crystal; symmetry; system; functional; remark; result
amorphous Ho0.8Zr0.2Se1.37N0.15 on 4H-SiC; -; -; ML-r²SCAN with hybrid band edges; "a learned potential made the glass; this method failed a lab check; 4f levels left out"; conduction band offset Ec(insulator) − Ec(semiconductor) -0.03 eV
As2CaMn2; I4/mmm; -; ML-r²SCANh; without LO-TO splitting; ω_max(Γ) 253 cm-1
Zn0.81Ge0.15P0.04Ox glass; -; -; ML-r2SCAN meta-GGA; a learned potential made the glass; ε(0) 11.5
Cl4H6LaNRu5; Cc; -; ML-r²SCAN and r²SCAN+rVV10; -; clamped-ion dielectric permittivity ε(∞) 8.00
Se0.68As0.26Sb0.06 glass; -; -; ML-HSE06 hybrid DFT; a learned potential made the glass; predicted band gap excluding tail states 2.04 eV
La3NiAlS7; P63; -; ML-r2SCAN meta-GGA; -; modulus of rigidity (G) 30.3 GPa
CaCu2S4Si; I-42m; calcium interstitial migration, ion charge: 1, path: the easiest; ML-r²SCAN on a learned potential's paths; -; diffusion barrier 0.57 eV
Fe2Si4SrY; P1; -; ML-r2SCAN meta-GGA; -; heat of formation -0.46 eV per atom
MgSeSn(010); Cm; -; ML-RPBE; -; ΔE_N (RPBE) 0.89 eV
YbInO3; Pnma; at 300 K; ML-r²SCAN+U; -; κL (isotopically pure) 4.1 W m-1 K-1
In0.25Al0.6875Ga0.0625P/ZnSe0.9375Te0.0625 on GaAs(001); -; -; ML-HSE06 with spin–orbit coupling; this method failed a lab check; conduction band offset Ec(second layer) − Ec(first layer) 0.07 eV
In0.1875Al0.3125Ga0.5As/GaAs0.625Sb0.375 on GaAs(001); -; -; ML-HSE06 with spin–orbit coupling; this method failed a lab check; conduction band offset Ec(second layer) − Ec(first layer) -0.02 eV
EuPO4; C2/c; interstitial O, in the growth that favours it most; ML-r²SCAN with HSE06 band edges; further charges may be stable; formation energy (EF = Eg/2) 3.13 eV
Li4Ca9InCo2PN12; P2/m; (20-1) surface; ML-r2SCAN meta-GGA; -; ionisation energy 2.71 eV
Cu4Te2Se6BrCl3; P1; -; ML-HSE06 hybrid DFT; -; clamped-ion dielectric permittivity ε(∞) 6.71
MnNa5O6; C2/m; temperature: 300 K; ML-r2SCAN meta-GGA; -; κL (isotopically pure) 3.8 W m-1 K-1
R-3m MoB2 (10-14)/F-43m AlSb (100); -; -; ML-r²SCAN+rVV10 with HSE06 band edges; this method failed a lab check; n-type Schottky barrier height 1.13 eV
Fm-3m Ag (110)/P42/mnm MgF2 (100); -; -; ML-r²SCAN+rVV10; this method failed a lab check; work of separation 0.37 J/m^2
Al0.44Y0.35Hf0.15Ti0.06O1.6 glass; -; -; ML-r²SCAN with HSE06's shift; "a learned potential made the glass; this method failed a lab check"; predicted E_Tauc 4.60 eV
Fd-3m Ge (110) covered by I-42d CdGeAs2 (101); -; -; ML-r²SCAN+rVV10 with HSE06 band edges; -; valence band offset Ev(film) − Ev(substrate) -0.35 eV
In3IrO6; P21/c; -; ML-HSE06 hybrid DFT; -; predicted VBM–CBM gap 1.40 eV
InAsP (P fraction 0.4375)/GaAsP (P fraction 0.0625) heterojunction grown on AlP0.625Sb0.375(001); -; -; ML-HSE06 with spin–orbit coupling; this method failed a lab check; conduction band offset Ec(second layer) − Ec(first layer) 0.34 eV
monolayer PbI2 on Ag(100); -; -; ML-r²SCAN+rVV10 with HSE06 band edges; this method failed a lab check; n-type Schottky barrier height -0.25 eV
Se0.64As0.27Ge0.09 glass; -; -; ML-r²SCAN+rVV10; a learned potential made the glass; gravimetric density 4.30 g/cm^3